Ca4MgGa4Au3 (C2/m) | ML-r²SCAN | reflectance (λ = 633 nm): 60.5 %
YInCu4Sn2Rh (C2) | ML-r²SCAN | reflectance (λ = 633 nm): 58.3 %
MgAu8Rh2 (C2/m) | ML-r²SCAN | reflectance (λ = 633 nm): 64.6 %
La2MnAuC (P4/mmm) | ML-r²SCAN | reflectance (λ = 633 nm): 49.1 %
Ca3MgScIn (R3m) | ML-r²SCAN | reflectance (λ = 633 nm): 59.4 %
BaSrSb2As2 (Pm) | ML-r2SCAN+rVV10 | reflectance (λ = 633 nm): 51.9 %
CsCe6O12 (P-3m1) | ML-r²SCAN | reflectance (λ = 633 nm): 13.8 %
Au3P2In (Cmcm) | ML-r2SCAN+rVV10 | reflectance (λ = 633 nm): 49.4 %
Zr4InN2As (P-6m2) | ML-r²SCAN | reflectance (λ = 633 nm): 52.5 %
MnGeSb (Fmmm) | ML-r²SCAN | reflectance (λ = 633 nm): 63.3 %
Ti4Ni6Ir23 (C2/m) | ML-r²SCAN | reflectance (λ = 633 nm): 69.3 %
CaLa4Ir (Pmma) | ML-r²SCAN | reflectance (λ = 633 nm): 61.2 %
CaFe2In2 (P4/nmm) | ML-r²SCAN | reflectance (λ = 633 nm): 60.0 %
CoIr5Al4 (P4/mmm) | ML-r²SCAN | reflectance (λ = 633 nm): 48.8 %
SrRu2As2 (I4/mmm) | ML-r²SCAN | reflectance (λ = 633 nm): 45.0 %
SmAu3Al3 (P2_1/m) | ML-r²SCAN | reflectance (λ = 633 nm): 54.9 %